Q: What does ML-r2SCAN+rVV10 with HSE06 band edges give for a 1:2 ordered perovskite Ba3MgNb2O9(10-12)/tetragonal CuInS2(110) heterostructure?
A: The valence band offset (film relative to the substrate) is -2.5 eV.

Q: What does ML-r2SCAN meta-GGA give for the interface between CrGe and GaAs(001)?
A: The interface energy is 1.5 J/m².